Estimated by a model fitted to DFT

Compound	Method	Remark	Result
Cu(100) on ZnSiN₂(100)	ML-estimated r2SCAN+rVV10	this method failed a lab check: work of separation	work of separation per unit area 2.1 J/m²
P63/mmc Ru(10-10) on Pm-3m YZn(110)	ML-estimated r2SCAN+rVV10	-	work of separation per unit area 4 J/m²
P-6m2 MoP(10-11) on Pnma BaBr2(001)	ML-estimated r2SCAN+rVV10	this method failed a lab check: work of separation	work of separation per unit area 0.8 J/m²
A15 W(100) on HfO₂(001) (Pbca)	ML-estimated r2SCAN+rVV10	this method failed a lab check: work of separation	work of separation per unit area 2.8 J/m²
In(101) on Ti₂N(110)	ML-estimated r2SCAN+rVV10	-	work of separation per unit area 3.1 J/m²
Ni₃S₂(101̄1) on KCl(100)	ML-estimated r2SCAN+rVV10	this method failed a lab check: work of separation	work of separation per unit area 0.3 J/m²
TiB₂(101̄2) on BAs(100)	ML-estimated r2SCAN+rVV10	this method failed a lab check: work of separation	work of separation per unit area 3.4 J/m²
P-6m2 WN(10-10) on P63/mmc Hf2S(10-12)	ML-estimated r2SCAN+rVV10	-	work of separation per unit area 3.9 J/m²
Ti₃Al(0001) on K₂SO₄(100)	ML-estimated r2SCAN+rVV10	this method failed a lab check: work of separation	work of separation per unit area 0.6 J/m²
NiAl(110) on Lu₂Sn₂O₇(110)	ML-estimated r2SCAN+rVV10	this method failed a lab check: work of separation	work of separation per unit area 1.5 J/m²
RbF(100) on Cu₂CdSnTe₄(001)	ML-estimated r2SCAN+rVV10	-	work of separation per unit area 0.3 J/m²
TiIr₃(111) on BeO(0001)B	ML-estimated r2SCAN+rVV10	this method failed a lab check: work of separation	work of separation per unit area 2 J/m²
GaO₂H(100) on cubic GeTe(100)	ML-estimated r2SCAN+rVV10	-	work of separation per unit area 0.3 J/m²
V₂AlC(0001) on LaB₆(111)	ML-estimated r2SCAN+rVV10	-	work of separation per unit area 4 J/m²
TmMg(110) on V₃Sn(100)	ML-estimated r2SCAN+rVV10	-	work of separation per unit area 2.8 J/m²
TiW(100) [bcc (100)] on Sr₂ZnN₂(001)	ML-estimated r2SCAN+rVV10	this method failed a lab check: work of separation	work of separation per unit area 1.6 J/m²
AlB₂(101̄2) on Sr₄P₂O(110)	ML-estimated r2SCAN+rVV10	this method failed a lab check: work of separation	work of separation per unit area 1.4 J/m²
GaF₃(011̄2) on orthorhombic CaSnO₃(010)	ML-estimated r2SCAN+rVV10	-	work of separation per unit area 0.8 J/m²
Nb(111) on PtSi(101)	ML-estimated r2SCAN+rVV10	-	work of separation per unit area 3.9 J/m²
Sr(111) on MoN(0001) (δ-MoN structure)	ML-estimated r2SCAN+rVV10	this method has passed no lab check, and failed one on pairs that react	interface separation energy 2.8 J/m²
Pmmn Cu3Sn(001) on C2/c CaAl4O7(100)	ML-estimated r2SCAN+rVV10	this method failed a lab check: work of separation	work of separation per unit area 0.7 J/m²
Ni₃S₂(011̄2) on Mo(100)	ML-estimated r2SCAN+rVV10	-	work of separation per unit area 4.4 J/m²
PdCoO₂(011̄2) on CsGeI₃(112̄0)	ML-estimated r2SCAN+rVV10	this method failed a lab check: work of separation	work of separation per unit area 0.5 J/m²
MnPd(110) on HfSe₃(001)	ML-estimated r2SCAN+rVV10	this method failed a lab check: work of separation	work of separation per unit area 1.3 J/m²